Values estimated by a neural network for materials that may not exist (not first-principles results).

With ML-r²SCAN+rVV10, we obtain for a-HfSrLaSiOx (Hf:Sr:La:Si = 34:29:22:15) (remark: a learned potential made the glass) a formation energy of -3.5 eV/atom.

Calculations on amorphous B38Si31La31 oxide with ML-r²SCAN+rVV10 (remark: a learned potential made the glass) yield a formation energy of -3.1 eV/atom.

With ML-r2SCAN, we obtain for Y–Hf–Ta amorphous alloy (50 at.% Y, 35 at.% Hf and 15 at.% Ta) (remark: a learned potential made the glass) a formation energy of 0.2 eV/atom.

Calculations on a-SiTaAlOx (Si:Ta:Al = 48:43:9) with ML-r²SCAN+rVV10 (remark: a learned potential made the glass) yield a formation energy of -3.0 eV/atom.

With ML-r²SCAN+rVV10, we obtain for a-AlSiMgHfOx (Al:Si:Mg:Hf = 34:27:23:16) (remark: a learned potential made the glass) a formation energy of -3.2 eV/atom.

With ML-r²SCAN+rVV10, we obtain for a-SiCN (atomic ratio Si:C:N = 36:55:9, mass density 3.108 g cm⁻³) (remark: a learned potential made the glass) a formation energy of 0.2 eV/atom.

With ML-r²SCAN+rVV10, we obtain for a-SiPYBaOx (Si:P:Y:Ba = 41:24:23:12) (remark: a learned potential made the glass) a formation energy of -3.1 eV/atom.

Calculations on a-MgTiZnOx (Mg:Ti:Zn = 51:43:6) with ML-r²SCAN+rVV10 (remark: a learned potential made the glass) yield a formation energy of -3.1 eV/atom.